Surrogate-model predictions for materials that may not exist:

When Ba2NF (0001) contacted by Nb (110) is calculated with ML-r2SCAN+rVV10 with HSE06 band edges (remark: this method failed a lab check), the electron barrier height is 1.02 eV.
When R-3c Ti2O3(01-12) on I41/a CaMoO4(101) is calculated with ML-r2SCAN+rVV10 with HSE06 band edges (remark: this method failed a lab check), the electron barrier height is 0.29 eV.
When CoAl2O4 (100) contacted by Au (100) is calculated with ML-r2SCAN+rVV10 with HSE06 band edges (remark: this method failed a lab check), the electron barrier height is 2.74 eV.
We ran ML-r2SCAN+rVV10 with HSE06 band edges on Im-3m W(110) on I41/amd ScPO4(110) (remark: this method failed a lab check) and found that its electron barrier height is 1.85 eV.
We ran ML-r2SCAN+rVV10 with HSE06 band edges on P21/m MoTe2(001) on Pnma Mg2SiO4(100) (remark: this method failed a lab check) and found that its electron barrier height is 4.90 eV.
We ran ML-r2SCAN+rVV10 with HSE06 band edges on Ba2In2O5 (100) contacted by MoSi2 (110) (remark: this method failed a lab check) and found that its electron barrier height is 0.67 eV.
We ran ML-r2SCAN+rVV10 with HSE06 band edges on Pnma PtSi(101) on I-42m Cu2CdSnTe4(001) (remark: this method failed a lab check) and found that its electron barrier height is 0.14 eV.
When Ca3Ti2O7 (100) contacted by HfMo2 (100) is calculated with ML-r2SCAN+rVV10 with HSE06 band edges (remark: this method failed a lab check), the electron barrier height is 0.29 eV.